ML-r2SCAN+rVV10 gives C21H23NO5S in P1 an electron effective mass of 10.0 m₀. ML-DFT-r2SCAN predicts that Ca2GaSbO6 in No. 11 has an electron effective mass of 0.41 m₀. ML-DFT-r2SCAN predicts that SrCa2S3 (strontium calcium sulfide) in No. 71 has an electron effective mass of 0.43 m₀. ML-DFT-r2SCAN predicts that Ca6Cu3N5 (calcium copper nitride) in No. 105 has an electron effective mass of 0.69 m₀. ML-DFT-r2SCAN gives PdSiCl6 in No. 148 an electron effective mass of 9.5 m₀. ML-DFT-r2SCAN predicts that CuZn2F6 (copper zinc fluoride) in No. 162 has an electron effective mass of 12.7 m₀. ML-r2SCAN+rVV10 predicts that (H3O)AsF6 in No. 2 has an electron effective mass of 0.80 m₀. ML-DFT-r2SCAN predicts that Ba2Mg12Si7 (barium magnesium silicide) in No. 147 has an electron effective mass of 0.46 m₀. ML-r2SCAN+rVV10 gives C8H8CuAs6O4 in No. 14 an electron effective mass of 9.1 m₀. ML-r2SCAN+rVV10 predicts that SrPbS2 (strontium lead sulfide) in No. 123 has an electron effective mass of 0.183 m₀. ML-r2SCAN+rVV10 gives Rb8Tc4I3Br21 in No. 2 an electron effective mass of 6.9 m₀. ML-r2SCAN+U predicts that Cu3ScO6 in C2/m has an electron effective mass of 1.70 m₀.